Surrogate-model predictions

- BAs (F-43m), vanadium migration by the interstitial mechanism, zinc-blende, charge -1: surrogate HSE06 migration barrier 2.47 eV
- rhombohedral LaAlO3 (R-3c), one Cu atom in place of a host Al atom paired with a vacancy on the O sublattice at nearest-neighbour distance: ML-predicted HSE06 binding energy for Cu_Al(-2) + v_O(+1) → Cu_Al–v_O(-1) 1.09 eV
- 4H-SiC, In_C substitutional defect adjacent to the Pt_Si substitutional defect: surrogate HSE06 energy lowering upon pairing, In_C(-1) + Pt_Si(-2) → In_C–Pt_Si(-3) 0 eV
- Si3N4 (P63/m), Sb interstitial in the +1 charge state, β-phase: ML-HSE06 migration barrier 0.11 eV